Estimates, from a fitted model

# ML-estimated static dielectric constant; ML-estimated formation enthalpy [eV per atom]
Ba$_4$As$_{2.444}$S$_{0.156}$ | 23.7, -1.29
MgGe$_7$N$_{10}$ | 10.4, -0.33
vanadium dioxide fluoride | 23.3, -2.50
C$_5$H$_6$O$_7$In | 4.75, -0.81
ZnZrO$_3$ | 22.3, -2.97
Bi4Nb2O11 | 65, -1.95
Eu$_2$K$_3$Cl$_7$ | 6.0, -2.52
K$_{1.68}$Si$_{2.32}$Fe$_{0.88}$O$_8$ | 6.6, -2.55
PdMgEu$_2$O$_6$ (P2$_1$/c, monoclinic) | 16.7, -2.52
Cr$_3$Tm$_3$BaSe$_2$O$_{14}$ | 12.1, -2.65
Ba$_2$TbNb$_{0.9}$P$_{0.1}$Ce$_{0.018}$O$_{6.04}$ | 37.9, -3.40
SrLiAsO4 | 9.1, -2.46
NaCdBO3 | 11.2, -2.11
Cd0.98Zn0.02As2 (I4122) | 17.3, -0.08
Cu3MgNb2O9 (P-3m1) | 15.0, -2.10
VMnRbO$_4$ | 8.7, -2.36